hexagonal WSe<sub>2</sub>(0001)/cubic Lu<sub>2</sub>O<sub>3</sub>(110) interface | ML-r2SCAN+rVV10 with HSE06 band edges | valence-band edge of the film above that of the substrate 1.06 eV
F-43m AlP(110) on Pnma YF3(101) | ML-r2SCAN+rVV10 with HSE06 band edges | valence-band edge of the film above that of the substrate 5.88 eV
tetragonal Ca<sub>4</sub>P<sub>2</sub>O(001)/hexagonal SrP(10-10) interface | ML-r2SCAN+rVV10 with HSE06 band edges | valence-band edge of the film above that of the substrate -0.66 eV
tetragonal MgGeAs<sub>2</sub>(001)/rhombohedral GaGeTe(0001) interface | ML-r2SCAN+rVV10 with HSE06 band edges | valence-band edge of the film above that of the substrate -0.30 eV